Machine-learning estimates, not calculations

ML-r2SCAN+rVV10 predicts that tetragonal CuAu (110) on monoclinic AsS₂ (100) (remark: this method failed a lab check: work of separation) has an ideal work of separation of 0.9 J/m2.

ML-r2SCAN+rVV10 gives hexagonal thulium (101̄0) on tetragonal Ba₂Nb₅O₉ (001) an ideal work of separation of 2.8 J/m2.